Estimated by a model fitted to DFT

Task: estimate the surrogate HSE06 result for B on the C site next to an extra, interstitial N atom in 3C-SiC (remark: shallow levels aren't counted).
Answer: E(+1/0) − E_VBM 1.28 eV